Predictions of a model fitted to DFT for real and hypothetical materials (not calculations)

ML-r²SCAN+rVV10 run on Al3Sc(111) on top of rock salt-type KBr(001) (remark: this method failed a lab check) finished: equilibrium wetting angle θeq = 142 degrees
ML-r²SCAN+rVV10 run on W(110) on top of rutile-type RuO2(101) (remark: this method failed a lab check) finished: equilibrium wetting angle θeq = 82 degrees